ML-r2SCAN on a learned potential's paths predicts that strontium hopping between interstitial positions in SrRu2O6 (P-31m) (ion charge: 2, path: the easiest) has a barrier height for migration of 0.9 eV.

ML-HSE06+SOC gives Ge/In0.0625Al0.9375Sb on Si(001) (remark: this method failed a lab check) an Ev(Ge) - Ev(In0.0625Al0.9375Sb) of -0.1 eV.

ML-r2SCAN gives AuGa2 on Ga2AsSb(001) a specific interface energy γi of 0.6 J/m².

ML-r2SCAN+rVV10 with HSE06 band edges predicts that tetragonal RuO2(100) on top of rhombohedral CuAlO2(01-12) (remark: this method failed a lab check) has a barrier height ΦBn of 2.6 eV.

ML-r2SCAN gives the dilute limit of Ta doping in niobium an impurity solution energy relative to its pure element of 0.0 eV.

ML-r2SCAN gives Sc4Ru2PtIn (R-3m) an enthalpy of formation of -0.7 eV atom⁻¹.

ML-r2SCAN+rVV10 with HSE06 band edges predicts that the orthorhombic InGaN2(100) [wurtzite (11-20)]/cubic MgSe(100) interface has an Ev(InGaN2) - Ev(MgSe) of -0.2 eV.

ML-r2SCAN+rVV10 predicts that Bi2V3S6 (P63/mcm) has a bulk modulus B of 62 GPa.

ML-HSE06+SOC predicts that In0.125Ga0.875As0.0625Sb0.9375/In0.75Ga0.25As0.8125Sb0.1875 on InAs(001) (remark: this method failed a lab check) has an Ec(In0.75Ga0.25As0.8125Sb0.1875) - Ec(In0.125Ga0.875As0.0625Sb0.9375) of -0.7 eV.

ML-r2SCAN+rVV10 predicts that Na2PbHfS4 (C2/c) has a CBM effective mass of 0.7 m₀.

ML-r2SCAN predicts that K2Pd5Se6 (P42/mnm) has a shear modulus of 11 GPa.

ML-r2SCAN+rVV10 predicts that Fd-3m MgRh2O4(100) on P63mc AlN(0001)A, fit 2 (remark: this method failed a lab check) has an ideal work of separation of 5.6 J/m².

ML-r2SCAN+rVV10 gives Te-Sb-Se-As glass (28 at.% Sb, 27 at.% Se and 6 at.% As, balance Te) (remark: a learned potential made the glass) an elastic modulus (E) of 20 GPa.

ML-r2SCAN+rVV10 with HSE06 band edges gives the Sb(0001)/ML MoSSe (Se side down) contact (remark: this method failed a lab check) a barrier height ΦBn of 0.5 eV.

ML-r2SCAN with hybrid band edges predicts that the interface between Si0.2Hf0.8O2 and ML WSe2 (remark: a learned potential made the glass; this method failed a lab check) has an Ec(Hf0.8Si0.2O2) - Ec(WSe2) of 1.6 eV.

ML-r2SCAN with HSE06 band edges predicts that Zr5Ge3 in contact with InAlP2(001) (remark: this method failed a lab check) has a barrier height ΦBn of 1.0 eV.